Properties predicted by machine learning for materials that may not exist

We ran ML-r2SCAN+rVV10 on glassy Si0.65Al0.35O0.695N0.753 (remark: a learned potential made the glass) and found that its density is 2.92 g/cm³.

We ran ML-r2SCAN on melt-quenched amorphous W47Mo41Bi12 (remark: a learned potential made the glass) and found that its density is 13.96 g/cm³.

When glassy 55Ga2O3–45CaO (mol%) is calculated with ML-r2SCAN+rVV10 (remark: a learned potential made the glass), the density is 4.48 g/cm³.

We ran ML-r2SCAN+rVV10 on glassy 61GeO2–28ZnO–11SiO2 (mol%) (remark: a learned potential made the glass) and found that its density is 4.16 g/cm³.

We ran ML-r2SCAN+rVV10 on glassy 40.9In2O3–33Ga2O3–19.1ZnO–7ZrO2 (mol%) (remark: a learned potential made the glass) and found that its density is 6.12 g/cm³.

We ran ML-r2SCAN on melt-quenched amorphous Co85B9Cr6 (remark: a learned potential made the glass) and found that its density is 8.53 g/cm³.

We ran ML-r2SCAN+rVV10 on glassy Sb10Se80Te10 (remark: a learned potential made the glass) and found that its density is 4.67 g/cm³.

We ran ML-r2SCAN+rVV10 on glassy 67.7TiO2–24.7SiO2–7.5Bi2O3 (mol%) (remark: a learned potential made the glass) and found that its density is 4.30 g/cm³.

We ran ML-r2SCAN+rVV10 on glassy 62.4ZrO2–15.6Bi2O3–22TiO2 (mol%) (remark: a learned potential made the glass) and found that its density is 6.21 g/cm³.

We ran ML-r2SCAN+rVV10 on glassy Sb19Se66Te9P6 (remark: a learned potential made the glass) and found that its density is 4.81 g/cm³.

We ran ML-r2SCAN on melt-quenched amorphous Co66Al22Si12 (remark: a learned potential made the glass) and found that its density is 6.94 g/cm³.

We ran ML-r2SCAN on melt-quenched amorphous Co63B19Zr7Al11 (remark: a learned potential made the glass) and found that its density is 7.43 g/cm³.

We ran ML-r2SCAN on melt-quenched amorphous Mo61Ta23Zr16 (remark: a learned potential made the glass) and found that its density is 10.75 g/cm³.

When glassy Bi16Se71Te13 is calculated with ML-r2SCAN+rVV10 (remark: a learned potential made the glass), the density is 5.18 g/cm³.

When glassy In66Se19Te15 is calculated with ML-r2SCAN+rVV10 (remark: a learned potential made the glass), the density is 6.15 g/cm³.

We ran ML-r2SCAN on melt-quenched amorphous Co48Y38B7Si7 (remark: a learned potential made the glass) and found that its density is 5.90 g/cm³.